Compound	Space group	Theory	Bulk modulus [GPa]
HgTiWO6	P-31c	ML-r2SCAN+U	129
TaCrNiB2	Imm2, #44	ML-r2SCAN	281
Al7Cu16Tc8Bi	P-1, #2	ML-r2SCAN	171
FeCoSb2	P-3m1, #164	ML-r2SCAN	98